## GeNi9Sb2Si3Sr6 (P-62m, #189)
ML-r²SCAN+rVV10 results
plasma frequency ωp: 3.26 eV

## amorphous Al90Lu10 oxide
ML-r²SCAN+rVV10 results
remark: a learned potential made the glass
formation energy: -3.29 eV/atom

## cadmium germanium diphosphide (I-42d, #122), (102) slab
an ML model of the study of adsorption in HSE06+D4 (starting from r²SCAN+rVV10's structures) results
E_ads of CO (HSE06+D4): -0.40 eV

## B2Nb2Ru (P4/mnc, #128), B diffusion via vacancies, path: the easiest
ML-r²SCAN on a learned potential's paths results
migration barrier: 3.07 eV

## monolayer PbI2 on Ni(100)
ML-r²SCAN+rVV10 with HSE06 band edges results
remark: this method failed a lab check
n-type SBH: 1.00 eV

## nickel(II) metavanadate (C2/m, #12), vanadium antisite on the Ni site, under the most favorable growth conditions for the defect
ML-r²SCAN with HSE06 band edges results
remark: further charges may be stable
energy of defect formation with the Fermi level at the gap centre: 0.22 eV

## orthorhombic NbB(010) with an orthorhombic Ti3B4(001) overlayer, fit 2
ML-r²SCAN+rVV10 results
remark: this method failed a lab check
separation work: 4.90 J/m²

## bilayer InOBr
ML-r²SCAN+rVV10 results
remark: this method failed a lab check
interfacial work of separation: 0.214 J/m²

## film of MoSi2-type OsAl2(001) on cubic InAs(110)
ML-r²SCAN+rVV10 with HSE06 band edges results
valence band offset ΔEv (positive if lower in the substrate): -0.07 eV

## Sc3CoC4–BAs(110) interface
ML-r²SCAN with HSE06 band edges results
remark: this method failed a lab check
n-type SBH: 1.41 eV

## bilayer As3Te4
ML-r²SCAN+rVV10 results
remark: this method failed a lab check
interfacial work of separation: 0.363 J/m²

## wolfram, dilute-limit Fe incorporation
ML-DFT (r2SCAN) results
solution energy E_sol (elemental solute reference): 0.96 eV

## K2Na2NpS4 (C2/m)
ML-r²SCAN+rVV10 results
hole effective mass mp*: 5.9 mₑ

## a-Si0.76Ta0.24OxNy (N/(N+O) = 0.29)
ML-DFT (r2SCAN) results
remark: a learned potential made the glass
formation energy: -2.27 eV/atom

## amorphous Bi70Ta20Al10 oxide
ML-r²SCAN+rVV10 results
remark: a learned potential made the glass
formation energy: -1.96 eV/atom

## amorphous Al56Si28Ba16 oxide
ML-r²SCAN+rVV10 results
remark: a learned potential made the glass
formation energy: -3.19 eV/atom

## HoLaO6Tl2 (P1, #1)
ML-r²SCAN+U and HSE06 results
high-frequency dielectric constant: 4.68

## film of monoclinic TiS3(001) on trigonal AlPO4(10-10)
ML-r²SCAN+rVV10 with HSE06 band edges results
valence band offset ΔEv (positive if lower in the substrate): 4.82 eV

## Li4Sb2Sr (R-3m, #166)
ML-DFT (r2SCAN) results
hole effective mass mp*: 0.42 mₑ

## Cu3Ta on ZrO2
ML-DFT (r2SCAN) results
remark: a learned potential made the glass; this method failed a lab check
effective work function of the metal on the dielectric: 4.01 eV

## BaGa10O16 (Cm, #8)
ML-DFT (r2SCAN) results
r2SCAN electronic dielectric constant: 3.67

## ordered Sr0.5Ca0.5ScRhO4 (Pnnn, #48), Sc antisite on the Sr site (ScSr), under the most favorable growth conditions for the defect
ML-r²SCAN+rVV10 with HSE06 band edges results
remark: further charges may be stable
energy of defect formation with the Fermi level at the gap centre: 2.43 eV

## Sr3GeH3N4 (P23), (211) surface
ML-DFT (r2SCAN) results
surface energy: 0.64 J/m²

## film of orthorhombic Ca2Ge(100) on cubic Cs2TeCl6(111)
ML-r²SCAN+rVV10 with HSE06 band edges results
valence band offset ΔEv (positive if lower in the substrate): 2.65 eV